Estimates, from a fitted model

Columns: ML-estimated band gap energy [eV]; ML-estimated Young's modulus E [GPa]; ML-estimated bulk modulus [GPa]; ML-estimated thermal conductivity [W/(m K)]; ML-estimated energy of formation [eV per atom]
RbHgSbO₃, 2.8, 38.6, 32.6, 0.89, -1.28
tetragonal AlCd₂AgTe₄ (space group I-42m), 1.6, 42.0, 41.5, 1.10, -0.45
Sb₂Se₀.₉S₂.₁, 1.4, 39.3, 28.7, 1.03, -0.28
Zn₀.₉₆Cd₀.₀₄O, 3.1, 113, 138, 18.7, -1.78
BaCdGeSe4, 2.6, 40.3, 30.3, 0.80, -1.07
Ge₇Si₂₄.₉₅Pd₀.₀₅, 1.0, 143, 89, 39.1, -0.05
rhombohedral NaTlTe₂ (space group R-3m), 0.69, 23.2, 20.9, 0.99, -0.52
Rb0.99Li0.01YTe2O6, 3.7, 49.6, 33.6, 1.24, -2.05
DyInO3 (space group Pnma), 4.0, 178, 168, 5.2, -2.90
Re₀.₂₇W₀.₇₃O₃, 1.9, 185, 127, 4.55, -2.02
Li₀.₂CdP₁.₉₄Ge₀.₀₆, 1.6, 70, 58, 2.17, -0.25
Cr2Co2Se2O3 (space group I4/mmm), 1.0, 115, 90, 3.85, -1.29
Zn0.3Al0.8As0.7S0.2, 2.1, 99, 71, 6.6, -0.67
SrLa0.4Sm1.6Se4 (space group I-43d), 2.1, 75, 59, 0.99, -2.19
BiI₂.₈₂Br₀.₁₈, 1.8, 18.4, 12.3, 0.378, -0.40
K₄(ZrS₅)₃, 2.4, 39.8, 28.5, 1.85, -1.30
CsSeF₃, 3.6, 18.0, 13.5, 0.69, -2.13
CrBi1.9Sb0.1I2O11, 2.5, 58, 50.1, 1.03, -0.96
CaTi₄Mn₃O₁₂, 2.1, 237, 195, 2.36, -2.98
CsLi₃PbO₄, 2.7, 78, 56, 1.56, -1.70
EuSbS₃, 1.2, 54, 45.8, 1.05, -1.21
orthorhombic Rb₃SbTe₄ (space group Pnma), 1.3, 12.6, 12.1, 0.62, -0.78
Zr0.98Fe0.02Se2, 1.1, 56, 36.3, 5.6, -1.48
Cd4HgS5, 1.8, 47.4, 59, 2.47, -0.66